Machine-learning estimates, not calculations

## tetragonal InGaAs$_{2}$(100) [zincblende (110)] on top of rhombohedral RbErS$_{2}$(10$\bar{1}$4)
ML-r2SCAN+rVV10 results
work of separation per unit area: 0.56 J/m^2

## monoclinic ZrTe$_{3}$(10$\bar{1}$) on top of cubic LaMg(110)
ML-r2SCAN+rVV10 results
work of separation per unit area: 2.11 J/m^2

## Cmcm HfSi2(021) on C2/m TaAs2(20-1)
ML-r2SCAN+rVV10 results
work of separation per unit area: 1.84 J/m^2

## Fm-3m KCl(100) on Pnma BaI2(001)
ML-r2SCAN+rVV10 results
work of separation per unit area: 0.29 J/m^2

## orthorhombic FeAl$_{6}$(001) on top of CaCu5-type YCo$_{5}$(10$\bar{1}$0)
ML-r2SCAN+rVV10 results
work of separation per unit area: 4.44 J/m^2

## Cmcm TiSi2(010) on Pm-3m TiRu(100)
ML-r2SCAN+rVV10 results
work of separation per unit area: 4.82 J/m^2

## CoAl(110)/Zr-terminated ZrB$_{2}$(0001)
ML-r2SCAN+rVV10 results
remark: this method has passed no lab check, and failed one on pairs that react
interface separation energy: 4.47 J/m^2

## C49 ZrSi$_{2}$(001) on top of cubic LaN(100)
ML-r2SCAN+rVV10 results
remark: this method failed a lab check: work of separation
work of separation per unit area: 1.61 J/m^2